Estimates, from a fitted model

Table. ML-estimated band gap [electronvolts].
Zn0.38Hg0.62Se 0.63
Zn0.7S0.91Ga0.3P0.09 2.84
GeTeAs 0.89
SnTe3 0.51
RbBaSe3Sb 1.86
In5.54Bi20.46Se38 0.58
Sb2Se0.47S2.53 1.47
SrH7C3S2 4.36